ML-r2SCAN+U predicts that Cu2FeO11V3 (No. 2) has a distance to the next conduction band of its spin of 0.05 eV. ML-r2SCAN+rVV10 gives ordered SnTe0.875S0.125 (No. 160) a Poisson ratio of 0.242.